Estimates for ideal, clean interfaces

Compound; Functional; Remark; Result
HgIn(011̄2)/Mo(110) interface; surrogate r2SCAN+rVV10; -; work per unit area to separate the interface into two free surfaces 2.66 J/m²
Ta₂AlC(0001)/Co₂Si(001) interface; surrogate r2SCAN+rVV10; -; work per unit area to separate the interface into two free surfaces 5.02 J/m²
Cu₃Al(021)/LuS(100) interface; surrogate r2SCAN+rVV10; -; work per unit area to separate the interface into two free surfaces 1.84 J/m²
Ti₂GaN(0001)/GeAsSe(001) interface; surrogate r2SCAN+rVV10; this method failed a lab check: work of separation; work per unit area to separate the interface into two free surfaces 2.59 J/m²
CaMg₂Bi₂(0001)/CaO(100) interface; surrogate r2SCAN+rVV10; -; work per unit area to separate the interface into two free surfaces 0.81 J/m²
Ta₂AlC(0001)/TlBiTe₂(0001) interface; surrogate r2SCAN+rVV10; this method failed a lab check: work of separation; work per unit area to separate the interface into two free surfaces 1.15 J/m²
Ce(111)/scheelite-type CaMoO₄(112); surrogate r2SCAN+rVV10; this method failed a lab check: a work of adhesion's change between two substrates; reversible work per unit area to separate the interface into two free surfaces 2.05 J/m²
Fm-3m MnSe(100) on Cmc21 Bi2GeO5(100); surrogate r2SCAN+rVV10; -; work per unit area to separate the interface into two free surfaces 1.21 J/m²
Ni₃Si(100)/LaZn₅(112̄1) interface; surrogate r2SCAN+rVV10; -; work per unit area to separate the interface into two free surfaces 3.74 J/m²
SrMg₂Bi₂(0001)/Sr₃P₂O₈(0001) interface; surrogate r2SCAN+rVV10; -; work per unit area to separate the interface into two free surfaces 0.71 J/m²
Ho(0001)/NiSi₂(110) interface; surrogate r2SCAN+rVV10; -; work per unit area to separate the interface into two free surfaces 3.48 J/m²
AuSn₄(001)/WC(112̄0) interface; surrogate r2SCAN+rVV10; -; work per unit area to separate the interface into two free surfaces 2.38 J/m²